Surrogate-model predictions for materials that may not exist

crystal	method	remark	density [g/cm³]
amorphous ZrHfSiAlO<sub>x</sub>N<sub>y</sub> (Zr:Hf:Si:Al = 55:32:7:6, O:N = 46:54)	ML-r²SCAN+rVV10	a learned potential made the glass	6.82
amorphous In<sub>0.38</sub>Zn<sub>0.33</sub>Ga<sub>0.29</sub>O<sub>1.33</sub>	ML-r²SCAN+rVV10	a learned potential made the glass	6.04
amorphous La<sub>0.43</sub>Bi<sub>0.17</sub>Se<sub>0.4</sub>	ML-r²SCAN+rVV10	a learned potential made the glass	6.60
amorphous Si<sub>0.58</sub>B<sub>0.42</sub>O<sub>1.79</sub>	ML-r²SCAN+rVV10	a learned potential made the glass	2.06
amorphous In<sub>0.74</sub>Li<sub>0.2</sub>P<sub>0.06</sub>O<sub>1.36</sub>	ML-r²SCAN+rVV10	a learned potential made the glass	6.07
amorphous Ge<sub>0.42</sub>As<sub>0.11</sub>Se<sub>0.47</sub>	ML-r²SCAN+rVV10	a learned potential made the glass	4.68
amorphous SiHfO<sub>x</sub>N<sub>y</sub> (Si:Hf = 96:4, O:N = 38:62)	ML-r²SCAN+rVV10	a learned potential made the glass	3.14
melt-quenched amorphous (PbO)₀.₆₂₁(La₂O₃)₀.₁₆₈(Al₂O₃)₀.₀₇₅(MgO)₀.₁₃₇	ML-r²SCAN+rVV10	a learned potential made the glass	6.89
Ni<sub>0.83</sub>Co<sub>0.06</sub>Si<sub>0.11</sub> glass	ML-r2SCAN meta-GGA	a learned potential made the glass	8.50
amorphous Ta72Mg23P5	ML-r2SCAN meta-GGA	a learned potential made the glass	12.31
amorphous SiMgO<sub>x</sub>N<sub>y</sub> (Si:Mg = 74:26, O:N = 64:36)	ML-r²SCAN+rVV10	a learned potential made the glass	2.77
amorphous Ge<sub>0.58</sub>In<sub>0.25</sub>Zn<sub>0.17</sub>O<sub>1.705</sub>	ML-r²SCAN+rVV10	a learned potential made the glass	5.15
amorphous Zr<sub>0.82</sub>Sr<sub>0.18</sub>O<sub>1.82</sub>	ML-r²SCAN+rVV10	a learned potential made the glass	5.24
amorphous B<sub>0.52</sub>Zn<sub>0.45</sub>Al<sub>0.03</sub>O<sub>1.275</sub>	ML-r²SCAN+rVV10	a learned potential made the glass	3.68
amorphous Y<sub>0.48</sub>Hf<sub>0.37</sub>Zr<sub>0.15</sub>O<sub>1.76</sub>	ML-r²SCAN+rVV10	a learned potential made the glass	6.85
amorphous Al41Ta30La18Zr11 oxide	ML-r²SCAN+rVV10	a learned potential made the glass	5.88